ML estimates for real and hypothetical materials

- BaCaZnAsP in Cmc21, evaluated at temperature T = 300 K: ML-r2SCAN median phonon lifetime (heat-carrying modes) 10.2 ps